Estimates for ideal, clean interfaces

Rh(100)/RbErO₂(0001) interface by surrogate r2SCAN+rVV10 (remark: this method failed a lab check: work of separation) => work of separation 0.5 J/m2
Nb₅Se₄(110)/AgAlSe₂(110) interface by surrogate r2SCAN+rVV10 (remark: this method failed a lab check: work of separation) => work of separation 0.66 J/m2
Ca₂AsI(101̄4)/Cu₂CdSiTe₄(001) interface by surrogate r2SCAN+rVV10 => work of separation 0.79 J/m2
Y₂SiO₅(001)/Na(110) interface by surrogate r2SCAN+rVV10 (remark: this method failed a lab check: a work of adhesion's change between two substrates) => work of separation 0.72 J/m2
Ta₂C(101̄0)/TiSi(210) interface by surrogate r2SCAN+rVV10 => work of separation 4.88 J/m2
TaMoN(001)/RbLaS₂(101̄4) interface by surrogate r2SCAN+rVV10 (remark: this method failed a lab check: work of separation) => work of separation 0.91 J/m2
CeO₂(111)/Ag(111) interface by surrogate r2SCAN+rVV10 (remark: this method failed a lab check: a work of adhesion's change between two substrates) => work of separation 0.9 J/m2
La(111) on B-ended NbB2(0001) (aluminium diboride structure) by surrogate r2SCAN+rVV10 (remark: this method has passed no lab check, and failed one on pairs that react) => work of separation 4.02 J/m2
MnPt(110)/ZrRu(110) interface by surrogate r2SCAN+rVV10 => work of separation 4.11 J/m2
Re-ended ReB₂(0001)/Ti(0001) interface by surrogate r2SCAN+rVV10 (remark: this method has passed no lab check, and failed one on pairs that react) => work of separation 5.62 J/m2
Pd₃Sn(111)/cubic HfO₂(111) interface by surrogate r2SCAN+rVV10 (remark: this method failed a lab check: work of separation) => work of separation 0.72 J/m2
Cu₂CdSnTe₄(001)/Ba₂PbO₄(001) interface by surrogate r2SCAN+rVV10 => work of separation 0.71 J/m2
Pm-3m HoTl(110) on Fm-3m Au(110) by surrogate r2SCAN+rVV10 => work of separation 2.85 J/m2
Pnma ZrGe(001) on Pnma PtGe(011) by surrogate r2SCAN+rVV10 => work of separation 1.95 J/m2
Pm-3m FeCo(110) on Pnma GdScO3(001) by surrogate r2SCAN+rVV10 (remark: this method failed a lab check: work of separation) => work of separation 2.06 J/m2
MnAl(201)/Fe₃Al₂Si₄(010) interface by surrogate r2SCAN+rVV10 => work of separation 3.26 J/m2
Rh₂S₃(001)/tetragonal GeO₂(110) interface by surrogate r2SCAN+rVV10 => work of separation 0.92 J/m2
ScSi(010)/Fe₃Al(110) interface by surrogate r2SCAN+rVV10 => work of separation 2.9 J/m2
cubic GaN(111)B/PtF₄(100) interface by surrogate r2SCAN+rVV10 => work of separation 1.87 J/m2
ZrTe₂(0001)/HfS₂(0001) interface by surrogate r2SCAN+rVV10 (remark: this method failed a lab check: work of separation) => work of separation 0.25 J/m2
Pm-3m RbGeI3(100) on Pca21 PtGeSe(010) by surrogate r2SCAN+rVV10 => work of separation 0.5 J/m2
Zn(0001)/ZrTe₅(010) interface by surrogate r2SCAN+rVV10 => work of separation 0.3 J/m2
AuSn₄(001)/Ta₂Ni(110) interface by surrogate r2SCAN+rVV10 => work of separation 3.32 J/m2
LiF(001)/CuPd(110) interface by surrogate r2SCAN+rVV10 (remark: this method failed a lab check: a work of adhesion's change between two substrates) => work of separation 0.44 J/m2
CoGe₂(110)/TiH₂(101) interface by surrogate r2SCAN+rVV10 => work of separation 2.48 J/m2
P63/mmc Mo2GaC(0001) on Cmcm YGe3(001) by surrogate r2SCAN+rVV10 => work of separation 3.73 J/m2
ZrS(001)/GaS(0001) interface by surrogate r2SCAN+rVV10 (remark: this method failed a lab check: work of separation) => work of separation 0.36 J/m2
graphite-type C(0001)/Pb(111) interface by surrogate r2SCAN+rVV10 (remark: this method failed its lab check) => work of separation 0.36 J/m2
CoPt(001)/WP₂(021) interface by surrogate r2SCAN+rVV10 => work of separation 4.14 J/m2
Fe₃Al(100)/Y₂C(101̄4) interface by surrogate r2SCAN+rVV10 => work of separation 2.64 J/m2
rhombohedral MoS₂(0001)/HgCdTe₂(001) [zincblende (100)] interface by surrogate r2SCAN+rVV10 => work of separation 0.26 J/m2
MgPd(110)/Zr₅Si₃(101̄0) interface by surrogate r2SCAN+rVV10 => work of separation 3.11 J/m2